Machine-learning estimates for possibly hypothetical materials.

| Compound | Symmetry | Functional | Elastic constant (C13) [GPa] |
|---|---|---|---|
| orthorhombic CaMgRh | Pnma, orthorhombic | ML-r²SCAN | 46 |
| orthorhombic CeRhCd2 | Cmcm, orthorhombic | ML-r²SCAN | 72 |
| Ca2Fe2Sb2C | C2/m | ML-r²SCAN | 32 |
| tetragonal Ag5Pd3 | P-4m2, tetragonal | ML-r²SCAN | 112 |